Estimates for ideal, clean interfaces

C2/m Ni3Sn4(100) on P63/mmc Tl(0001); ML-predicted r2SCAN+rVV10; separation work 1.8 J/m2
cubic Ni (111) grown on cubic InAs (100); ML-predicted r2SCAN+rVV10 (remark: this method failed a lab check: work of separation); separation work 2.2 J/m2
cubic Ti3AlN (100) grown on cubic Co (111); ML-predicted r2SCAN+rVV10; separation work 4 J/m2
orthorhombic Ir2Si (010) grown on tetragonal ZnGa2S4 (100); ML-predicted r2SCAN+rVV10 (remark: this method failed a lab check: work of separation); separation work 1.4 J/m2
cubic AgCl (100) grown on orthorhombic BaTiO3 (100); ML-predicted r2SCAN+rVV10; separation work 1.2 J/m2
tetragonal Hf3Te2 (001) grown on orthorhombic Ba3GeO (010); ML-predicted r2SCAN+rVV10 (remark: this method failed a lab check: work of separation); separation work 0.7 J/m2
tetragonal Ta3B2 (110) grown on hexagonal Zr2InN (0001); ML-predicted r2SCAN+rVV10; separation work 5 J/m2
hexagonal Co (10-11) grown on orthorhombic Si2CN4 (100); ML-predicted r2SCAN+rVV10 (remark: this method failed a lab check: work of separation); separation work 2 J/m2